# A fitted model's guesses for possibly hypothetical materials (not first-principles results)

At the ML-DFT-r2SCAN level, Sc3Ni2 [P4/mbm] shows a minimum unscreened plasma frequency of 2.28 eV.
According to ML-r2SCAN shifted to the HSE06 gap, BaSO₃ [P2₁/c] has a birefringence in the long-wavelength limit of 0.069.
At the ML-DFT-r2SCAN level, La3Ni4Cu7 [C2/m] shows a plasmonic figure of merit −ε′/ε″ at 633 nm of 0.17.
At the ML-r2SCAN with HSE06 band edges level, a F-on-O substitution in GeSi₂O₆ [C2/c] (in the growth that favours it most) (remark: further charges may be stable) shows a formation energy in the +1 charge state with the Fermi level at the valence band maximum of -2.23 eV.
According to ML-r2SCAN+U, RbBaCrO₄ [Pnma] has a d(log moment)/d(log volume) of 0.10.
According to ML-r2SCAN+rVV10, Tl₃P₁₁ [Pbcn] has a conduction-band effective mass along c of 0.59 m_0.
According to ML-r2SCAN+rVV10 with HSE06 band edges, SrSnO₃(001) with a Ta₂Si(101) overlayer (remark: this method failed a lab check) has a barrier height Φ_Bp of 3.70 eV.
At the ML-DFT-r2SCAN level, ScFe₃Al₄ [P4/mmm] shows a d(log moment)/d(log volume) of 1.38.
According to ML-r2SCAN+rVV10, FrGdS₂ [R3̄m] has a DOS effective mass m_d* of the conduction band of 1.06 m_0.
According to ML-r2SCAN with HSE06 band edges, Li on Cd's site in CuCdGaS3 [Cm] (in the growth that favours it most) (remark: further charges may be stable) has a formation energy in the -1 charge state with the Fermi level at the valence band maximum of 0.63 eV.
At the ML-DFT-r2SCAN level, Pt7RhBi2Sb2 [I4/mmm] shows an estimated fundamental gap including spin–orbit effects of 0.00 eV.
At the ML-r2SCAN+rVV10 level, K₂AsPAu₂Se₆ [P1̄] shows an elastic tensor component C66 of 8.0 GPa.